Neither calculated nor measured, every value below is a machine-learned model's estimate of what the named method would find. Some random noise has been added.

Surrogate HSE06 puts the stepwise interstitial binding energy for interstitial W added to the vacancy-dopant cluster BeV in Si (Fd-3m) (remark: all defects neutral) at about 3.4 eV.
When a cluster of one S and three Si substituted next to a vacancy in germanium (remark: all defects neutral) is treated with surrogate HSE06, the total binding energy is 1.52 eV.
The surrogate HSE06 prediction for the binding energy (drop in energy from two distant neutral defects to one neutral pair) of the 1NN complex of Y on the Si sublattice with N at a site normally held by Si in Si (Fd-3m) is about 3.3 eV.
Q: What is the surrogate HSE06 pair dissociation energy (energy needed to split the neutral pair into isolated neutral defects) for the 1NN complex of interstitial Mo with As at a site normally held by Si in silicon? A: 0.7 eV.
The predicted attachment energy (one extra neutral interstitial joining a neutral cluster, positive if bound) for the defect in Si made by adding interstitial Ru to a vacancy whose nearest neighbours include four N, using surrogate HSE06, is 0.0 eV.
Note on a vacancy with four Ga on neighbouring lattice sites in silicon with an interstitial H atom attached: attachment energy (one extra neutral interstitial joining a neutral cluster, positive if bound) with surrogate HSE06 is 2.5 eV.
Surrogate HSE06 | the nearest-neighbour pair of a single Be atom replacing Si and vanadium at a site normally held by Si in silicon | neutral-state binding energy | about 2.04 eV
The trap binding energy (last interstitial only, all species neutral, positive if trapped) that surrogate HSE06 assigns to the complex formed when an extra Zr atom between lattice sites joins a vacancy decorated with two N on adjacent substitutional sites in germanium is 4.79 eV.
With surrogate HSE06, the association energy (energy released on pairing, with all species neutral) for a defect pair in SiGe, ordered as zinc blende (the real alloy is random) with Zr occupying one Si site next to Au on the Si sublattice is 0.7 eV.
For substitutional Te on the Ge site in the first coordination shell of substitutional Bi in Ge, we find the surrogate HSE06 pair binding energy (energy of the isolated neutral defects minus that of the neutral pair) to be 0.8 eV.
The short answer is that the surrogate HSE06 defect-defect binding energy for the Ti_Si substitutional defect in the first coordination shell of Sr at a site normally held by Si in Si (remark: all defects neutral) is 2.69 eV.
If you need the binding energy (drop in energy from two distant neutral defects to one neutral pair) for a single Li atom replacing Ge as a nearest neighbour of one La atom in place of a host Ge atom in SiGe, surrogate HSE06 gives 1.66 eV.
Density functional theory with surrogate HSE06 puts the attachment energy (one extra neutral interstitial joining a neutral cluster, positive if bound) for a complex of one vacancy and one C on adjoining lattice sites in silicon after capturing vanadium at an interstitial site at 4.1 eV.
